# Values estimated by a neural network for real and hypothetical materials (not simulated directly)

ML-r²SCAN predicts that MnPt6Al (#123) has a compression modulus of 235 GPa. ML-r²SCAN gives Sr5PtZn4 (#123) a compression modulus of 32.5 GPa. ML-r2SCAN+U gives Na3FeAsS3BrO (P-1) a compression modulus of 22.3 GPa. ML-r2SCAN+U gives CaFeMoSb2(PO4)6 (#146) a compression modulus of 64 GPa. ML-r2SCAN+rVV10 gives LuMg4Sc7S16 (#227) a compression modulus of 75 GPa. ML-r²SCAN gives Sc4SnGeC (#122) a compression modulus of 89 GPa. ML-r²SCAN predicts that RbLiPbO2 (#12) has a compression modulus of 26.9 GPa. ML-r²SCAN gives Li4GaOsO6 (#5) a compression modulus of 112 GPa.